Output of a DFT surrogate for materials that may not exist (not simulated directly).

- tetragonal Ta18Ti11Cr2C9S34 in I4mm: ML-r2SCAN shear modulus μ 68 GPa
- BaGeN2 in Cmce: ML-PBEsol shear modulus μ 33.7 GPa
- monoclinic NiCrP2S6 in P21: ML-r²SCAN+rVV10 shear modulus μ 21.9 GPa
- orthorhombic Tm5Ni2Pd in Fmm2: ML-r2SCAN shear modulus μ 17.1 GPa
- tetragonal SrScPd2 in P4/mmm: ML-r2SCAN shear modulus μ 27.4 GPa
- hexagonal Mg3Cu in P63/mmc: ML-r2SCAN shear modulus μ 29.1 GPa
- tetragonal ordered Mg0.25Hg0.75S in I-42m: ML-r²SCAN+rVV10 shear modulus μ 14.7 GPa
- cubic VCrMnSi in F-43m: ML-r2SCAN shear modulus μ 125 GPa
- monoclinic Ca4Ti5Ge3 in Cm: ML-r2SCAN shear modulus μ 34.1 GPa
- monoclinic Ni2(TeO3)Cl2 in P21/m: ML-r²SCAN+U+rVV10 shear modulus μ 28.5 GPa
- rhombohedral Sr7La20B3Pd3Pt2 in R3m: ML-r2SCAN shear modulus μ 11.6 GPa
- Th5Co2 in C2/c: ML-r2SCAN shear modulus μ 25.2 GPa
- tetragonal MgCoON in P4/nmm: ML-r2SCAN shear modulus μ 74 GPa
- rhombohedral Sc2Zr7O2N8 in R-3m: ML-r2SCAN shear modulus μ 122 GPa
- Sc2TeRuAu2O7 in P21/c: ML-r²SCAN+rVV10 shear modulus μ 49 GPa
- orthorhombic TiPdSb in Pnma: ML-r2SCAN shear modulus μ 33.5 GPa
- tetragonal Ti7BIr3N in I4mm: ML-r2SCAN shear modulus μ 102 GPa
- monoclinic Y5ThN4 in C2/m: ML-r2SCAN shear modulus μ 68 GPa
- tetragonal ordered Mg0.2Zn0.8S in I-4m2: ML-r²SCAN+rVV10 shear modulus μ 31.0 GPa
- cubic Rb14MgZnSi16 in Pa-3: ML-r2SCAN shear modulus μ 9.4 GPa
- orthorhombic Hf2TiSiO8 in P2221: ML-r2SCAN shear modulus μ 79 GPa
- Y12Hg6C4Se5S9 in Fmm2: ML-r2SCAN shear modulus μ 31.7 GPa
- hexagonal La3Mg3Ir2W3 in P-6m2: ML-r2SCAN shear modulus μ 33.3 GPa
- orthorhombic Cu2Sn4AsPt4Au2 in Pmmm: ML-r2SCAN shear modulus μ 34.7 GPa
- hexagonal Li2Mg2Cu in P-6m2: ML-r2SCAN shear modulus μ 19.2 GPa
- triclinic Cu2InAlTeS3 in P1: ML-r2SCAN shear modulus μ 28.6 GPa
- rhombohedral La2Pt3Zn in R-3m: ML-r2SCAN shear modulus μ 38.7 GPa
- orthorhombic Sr4TeS2 in Cmcm: ML-r²SCAN+rVV10 shear modulus μ 21.4 GPa
- tetragonal Pd2Al in I4/mmm: ML-r2SCAN shear modulus μ 53 GPa
- AlSiS3 in R-3: ML-r²SCAN+rVV10 shear modulus μ 26.6 GPa
- ScRhPtAl in F-43m: ML-r2SCAN shear modulus μ 31.8 GPa
- Li2Ti5V2O12 in R-3m: ML-r2SCAN shear modulus μ 67 GPa